Task: estimate the ML-r²SCAN+rVV10 result for a-Hf–Ta–Al–O (19.1 at.% Hf, 8.2 at.% Ta, 5.6 at.% Al and 67.1 at.% O) (remark: a learned potential made the glass).
Answer: mass per unit volume 8.27 g cm⁻³

Task: estimate the ML-RPBE result for the (100) surface of HfGa2O in Cmmm.
Answer: ΔE_CO* (RPBE) -0.53 eV